Surrogate-model predictions

## rutile SnO2 (P42/mnm, tetragonal), I_O-Al_Sn
ML-predicted HSE06 hybrid DFT results
binding energy E_b (positive = bound) for Al_Sn[0] + I_O[2+] → (Al_Sn–I_O)[2+]: 2.08 eV

## corundum (Al2O3), Be_Al-Be_Al
ML-HSE06 hybrid DFT results
binding energy E_b (positive = bound) for Be_Al[-] + Be_Al[0] → (Be_Al–Be_Al)[-]: 0.37 eV

## wurtzite AlN (P63mc), Cl on N's site next to Zr on Al's site
surrogate HSE06 hybrid DFT results
binding energy E_b (positive = bound) for neutral defects: 1.35 eV

## c-Si, Cu_i-O_Si
ML-estimated HSE06 hybrid DFT results
binding energy E_b (positive = bound) for O_Si[-] + Cu_i[0] → (O_Si–Cu_i)[-]: 1.69 eV

## C (Fd-3m), B on C's site next to interstitial Cl
ML-predicted HSE06 hybrid DFT results
remark: shallow levels aren't counted
trap level E_t − E_v (0/+): 0.03 eV

## monoclinic ZrO2 (P21/c), Mg on Zr's site next to Re on Zr's site
ML-predicted HSE06 hybrid DFT results
remark: shallow levels aren't counted
trap level E_t − E_v (3-/2-): 5.11 eV

## 2H-MoS2 (P63/mmc, hexagonal), Y_Mo-C_Mo
ML-predicted HSE06 hybrid DFT results
remark: shallow levels aren't counted
trap depth E_c − E_t (2-/-): 0.72 eV

## bixbyite In2O3 (Ia-3), interstitial C next to interstitial Cr
estimated HSE06 hybrid DFT results
remark: shallow levels aren't counted
trap level E_t − E_v (0/+): 2.49 eV

## monoclinic HfO2, H_i-Li_Hf
estimated HSE06 hybrid DFT results
binding energy E_b (positive = bound) for E_F at the CBM: -0.28 eV

## zinc-blende InP (F-43m), interstitial Cr next to interstitial H
surrogate HSE06 hybrid DFT results
remark: shallow levels aren't counted
trap level E_t − E_v (2+/3+): 0.05 eV

## ZB GaAs, Be_i-Se_As
surrogate HSE06 hybrid DFT results
binding energy E_b (positive = bound) for neutral defects: 0.3 eV

## C54 TiSi2, vacancy-mediated S diffusion on the Ti sublattice
ML-estimated r2SCAN meta-GGA results
migration barrier: 3.79 eV